Surrogate-model predictions

1. anti-ThCr2Si2-type Gd$_{2}$BiO$_{2}$(103) deposited on tetragonal Hf$_{3}$Te$_{2}$(001): ML-estimated r²SCAN+rVV10 interfacial work of separation 0.52 J/m²
2. tetragonal V$_{8}$N(110) deposited on cubic TiC(100): ML-estimated r²SCAN+rVV10 interfacial work of separation 4.06 J/m²
3. bcc Nb(110) deposited on tetragonal MnIr(112): ML-estimated r²SCAN+rVV10 interfacial work of separation 4.57 J/m²
4. Sr(111) on top of Ta$_{2}$O$_{5}$(111) (B-type pentoxide structure): ML-estimated r²SCAN+rVV10 (remark: this method failed a lab check: a work of adhesion's change between two substrates) interfacial work of separation 1.57 J/m²